# Estimates from a network trained on simulations (not calculations)

According to ML-r2SCAN with HSE06 band edges, Y vacancy in YVO4 (space group Cmcm) (remark: further charges may be stable) has an E(0/-) - E_VBM of 1.52 eV.